Approximate values from a learned model for real and hypothetical materials:

formula & space group & system & functional & remark & result \\
\hline
PrFeIn & Pnma & (001) surface & ML-r²SCAN & - & work function 3.21 eV \\
BaCu₂Ge₃Au₁₆S₁₆ & P2₁ & - & ML-GW (G0W0 from r2SCAN) & - & predicted band gap 1.87 eV \\
Cd₃B₆O₁₁F₂ & Cmcm & - & ML-HSE & - & predicted band gap 5.33 eV \\
Bi16Te21Se3 & R3 & - & ML-HSE & - & predicted band gap 0.88 eV \\
BeO(0001)A [P6₃mc] on top of CuRhO₂(011̄2) [R3̄m] & - & - & ML-r2SCAN+rVV10 & this method failed a lab check & work of separation 1.68 J/m² \\
melt-quenched amorphous La–Si–Ca–O (20.8 at.% La, 12.4 at.% Si, 5.4 at.% Ca and 61.4 at.% O) & - & - & ML-r2SCAN with HSE06's shift & a learned potential made the glass; this method failed a lab check & predicted Tauc gap 5.74 eV \\
Ca₂Th₄Ni₂B₃Ir₄ & C2/c & - & ML-r²SCAN & - & formation energy -0.69 eV per atom \\
Lu₃Cu₃Ga₈ & P3m1 & - & ML-r²SCAN & - & resistivity at 300 K 28.7 μΩ cm \\